{"formula": "Na5La3Hf6P2S24", "sg": "P21", "xc": "ML-r2SCAN and r2SCAN+rVV10", "ε_s": 13}
{"formula": "BaSr3Sn3GeF20", "sg": "P21/c", "xc": "ML-r2SCAN and HSE06", "ε_s": 10}
{"formula": "Ba2As3O6Br", "sg": "P21/c", "xc": "ML-r2SCAN", "ε_s": 11}
{"formula": "Ga2S3", "sg": "P-1", "xc": "ML-r2SCAN and r2SCAN+rVV10", "ε_s": 9}
{"formula": "Cs9SrGeBi3Te11", "sg": "P4/mmm", "xc": "ML-r2SCAN and r2SCAN+rVV10", "ε_s": 20}
{"formula": "LiReS4", "sg": "I41/a", "xc": "ML-r2SCAN", "ε_s": 8}
{"formula": "Tl2Cr3O12", "sg": "Pbcn", "xc": "ML-r2SCAN", "ε_s": 9}
{"formula": "MgGa2Ti3O10", "sg": "Amm2", "xc": "ML-HSE06", "ε_s": 23}
{"formula": "AuPuO5", "sg": "P-1", "xc": "ML-r2SCAN, with HSE06's ε∞", "ε_s": 13}
{"formula": "Sr2PdPtO6", "sg": "R-3", "xc": "ML-r2SCAN", "ε_s": 28}
{"formula": "Ba2UO3N", "sg": "Immm", "xc": "ML-r2SCAN", "ε_s": 26}
{"formula": "Eu4OF6", "sg": "P63mc", "xc": "ML-r2SCAN+rVV10 and HSE06", "ε_s": 9}
{"formula": "VCoBi2O6", "sg": "P21/m", "xc": "ML-r2SCAN+U, with HSE06's ε∞", "ε_s": 54}
{"formula": "Cu2B2O5", "sg": "P-1", "xc": "ML-r2SCAN+U and HSE06", "ε_s": 6.4}
{"formula": "K8Sb2Se", "sg": "Immm", "xc": "ML-r2SCAN", "ε_s": 12}
{"formula": "CuBe2AlO4", "sg": "R-3m", "xc": "ML-r2SCAN+U and HSE06", "ε_s": 8}
{"formula": "CoFeV4O12", "sg": "C2", "xc": "ML-r2SCAN+U and HSE06", "ε_s": 9}
{"formula": "Ba2SrBeH5Cl3", "sg": "Cmc21", "xc": "ML-r2SCAN", "ε_s": 9}
{"formula": "MgBr2SiP4", "sg": "Pc", "xc": "ML-r2SCAN", "ε_s": 7}
{"formula": "Sr2ZrIn2PoO9", "sg": "P-43n", "xc": "ML-r2SCAN", "ε_s": 31}
{"formula": "orthorhombic Sc2Mo3O12", "xc": "ML-r2SCAN+U+rVV10 and HSE06", "ε_s": 9}
{"formula": "TlCrMo2O8", "sg": "Pnma", "xc": "ML-r2SCAN+U and HSE06", "ε_s": 10}
{"formula": "Cs5Ag5ZnAs4", "sg": "Cm", "xc": "ML-r2SCAN and r2SCAN+rVV10", "ε_s": 11}
{"formula": "ZnBeSe2", "sg": "Pna21", "xc": "ML-r2SCAN", "ε_s": 9}